Estimated by a model fitted to DFT

{"formula": "AlN", "case": "Ta–Ni defect pair (Ta_Al–Ni_Al)", "xc": "ML-estimated HSE", "binding energy (positive if they attract) (Fermi level at the conduction band's bottom) [eV]": 0.55}